Estimates, from a fitted model

Furthermore, RhUO₃ exhibits an ML-estimated ΔH_f of -2.47 eV/atom.